# Predictions of a model fitted to DFT for known or invented materials

[ML-r2SCAN+rVV10 with HSE06 band edges] I4/mmm TiAl3(101) on P21/c TaON(100) (remark: this method failed a lab check): electron barrier = 0.32 eV